## (113)-oriented FeCuAl6 surface (#65)
an ML model of the study of adsorption in HSE06 (starting from r2SCAN+rVV10's structures) results
HSE06-calculated carbon adsorption energy ΔE_C: 2.47 eV

## MoSi2-type TaNi2
ML-r2SCAN results
electron-phonon resistivity at 300 K: 15.8 μΩ cm

## Cmcm TlI(010) on Pnma SrHfO3(010)
ML-r2SCAN+rVV10 with HSE06 band edges results
ΔE_v (TlI relative to SrHfO3): 1.83 eV

## Ti4SiBi2 (I4/mcm)
ML-HSE06 results
predicted band gap: 0.00 eV

## Al4Si4C7 (#166)
ML-r2SCAN results
predicted band gap: 1.04 eV

## (210)-oriented Ti4MnAs4 surface (#87)
ML-PBEsol results
WF: 4.24 eV

## BaAgTeF (#129)
ML-HSE06 results
optical dielectric constant: 5.47

## Al2SiO5 (#9)
ML-HSE06 with spin-orbit coupling where it matters, over all directions results
average electron effective mass: 0.43 m0

## K7NaSi8Pt8 (#6)
ML-r2SCAN results
electron-phonon resistivity at 300 K: 56 μΩ cm

## Fm-3m RbCl(110) on P63/mmc MoTe2(0001)
ML-r2SCAN+rVV10 results
remark: this method failed a lab check
ideal work of separation (W_sep): 0.21 J/m2

## amorphous Ti56Sn27La17 oxynitride with 7% N
ML-r2SCAN with HSE06's shift results
remark: a learned potential made the glass; this method failed a lab check
predicted Tauc optical gap: 3.68 eV

## amorphous La0.36Zr0.25Hf0.21Ga0.18Ox
ML-r2SCAN with HSE06's shift results
remark: a learned potential made the glass; this method failed a lab check
predicted Tauc optical gap: 5.28 eV

## amorphous Si0.49Se0.47As0.04
ML-r2SCAN+rVV10 results
remark: a learned potential made the glass
energy of formation from the elements: -0.21 eV per atom

## RbCuTeS3 (#14)
ML-r2SCAN+rVV10 results
remark: without LO-TO splitting
highest optical phonon frequency at Γ: 367 1/cm

## (0001)-oriented Cd5Te4S surface (#156), from the bulk band edges
ML-r2SCAN+rVV10 results
VBM depth below vacuum: 5.36 eV

## amorphous As45Ge8Se24Te23
ML-r2SCAN+D3 results
remark: a learned potential made the glass
form. energy: 0.05 eV per atom

## Sr2AgScO4 (#123), F substitutional on O
ML-HSE06 results
remark: further charges may be stable
(0/+) CTL above the VBM: 2.77 eV

## Ir (100)/GeS monolayer junction
ML-r2SCAN+rVV10 with HSE06 band edges results
remark: this method failed a lab check
n-type Schottky barrier: 0.86 eV

## Ir (111)/MoSe2 monolayer junction
ML-r2SCAN+rVV10 with HSE06 band edges results
remark: this method failed a lab check
n-type Schottky barrier: 0.90 eV

## cubic LaMg (110)/rhombohedral CuInO2 (11-20)
ML-r2SCAN+rVV10 with HSE06 band edges results
remark: this method failed a lab check
n-type Schottky barrier: -0.03 eV

## face-centered cubic zinc, manganese dissolved at low concentration
ML-r2SCAN results
ΔH_sol (elemental solute reference): -0.03 eV

## Sn (tin) (#141), gold dissolved at low concentration
ML-r2SCAN results
ΔH_sol (elemental solute reference): 0.14 eV

## Ba2Gd2Sr6Al6Br (P4/nmm)
ML-r2SCAN results
E_f: -0.43 eV per atom

## Pd5B2/InP (001) stack
ML-r2SCAN with HSE06 band edges results
remark: this method failed a lab check
n-type Schottky barrier: 0.42 eV